# Values estimated by a neural network for possibly hypothetical materials

Calculations on interstitial Sb in RbPaSb2 (space group R-3m) (in the growth that favours it most) with ML-r2SCAN with HSE06 band edges (remark: further charges may be stable) yield a formation energy with Fermi level in mid gap of 1.75 eV.
Calculations on a magnesium dopant on a scandium site (Mg<sub>Sc</sub>) in ScAl<sub>3</sub>N<sub>4</sub> (space group #8) (in the growth that favours it most) with ML-r2SCAN with HSE06 band edges (remark: further charges may be stable) yield a formation energy with Fermi level in mid gap of -0.45 eV.
Calculations on a sodium dopant on a gallium site (Na<sub>Ga</sub>) in Ga<sub>2</sub>SbP (space group #115) (in the growth that favours it most) with ML-r2SCAN+rVV10 with HSE06 band edges (remark: further charges may be stable) yield a formation energy with Fermi level in mid gap of 1.93 eV.
With an ML model of the study of a defect (r2SCAN, against HSE06's band edges), we obtain for boron in an interstitial position (B<sub>i</sub>) in Sc<sub>3</sub>Sn<sub>2</sub>Sb<sub>3</sub>P<sub>6</sub> (space group #217) (remark: further charges may be stable) a defect's formation energy in mid-gap, under the growth that favours it of 2.92 eV.
Calculations on an aluminum dopant on a tin site (Al<sub>Sn</sub>) in MgSnNP (space group #24) with an ML model of the study of a defect (r2SCAN+rVV10, against HSE06's band edges) (remark: further charges may be stable) yield a defect's formation energy in mid-gap, under the growth that favours it of 1.48 eV.
With ML-r2SCAN with HSE06 band edges, we obtain for a magnesium dopant on a sodium site (Mg<sub>Na</sub>) in K<sub>2</sub>NaIrF<sub>6</sub> (space group #225) (in the growth that favours it most) (remark: further charges may be stable) a formation energy with Fermi level in mid gap of 1.39 eV.
Calculations on interstitial H in Mg3Zn2O5 (space group I4/mmm) with an ML model of the study of a defect (r2SCAN, against HSE06's band edges) (remark: further charges may be stable) yield a defect's formation energy in mid-gap, under the growth that favours it of 1.64 eV.
Calculations on an antimony dopant on a zinc site (Sb<sub>Zn</sub>) in BaZnP<sub>2</sub>O<sub>7</sub> (space group #2) (in the growth that favours it most) with ML-r2SCAN with HSE06 band edges (remark: further charges may be stable) yield a formation energy with Fermi level in mid gap of 1.22 eV.
With ML-r2SCAN+rVV10 with HSE06 band edges, we obtain for a gold dopant on a sulfur site (Au<sub>S</sub>) in Sr<sub>4</sub>Po<sub>3</sub>S (space group #25) (in the growth that favours it most) (remark: further charges may be stable) a formation energy with Fermi level in mid gap of 0.76 eV.
Calculations on a lithium dopant on a zinc site (Li<sub>Zn</sub>) in Zn<sub>2</sub>SeS (space group #115) (in the growth that favours it most) with ML-r2SCAN with HSE06 band edges (remark: further charges may be stable) yield a formation energy with Fermi level in mid gap of -0.09 eV.
Calculations on a niobium dopant on a carbon site (Nb<sub>C</sub>) in C<sub>13</sub>H<sub>11</sub>N (space group #7) (in the growth that favours it most) with ML-r2SCAN with HSE06 band edges (remark: further charges may be stable) yield a formation energy with Fermi level in mid gap of 5.67 eV.
Calculations on Mg on Ga's site in InGa7O12 (space group P-1) (in the growth that favours it most) with ML-r2SCAN with HSE06 band edges (remark: further charges may be stable) yield a formation energy with Fermi level in mid gap of 1.18 eV.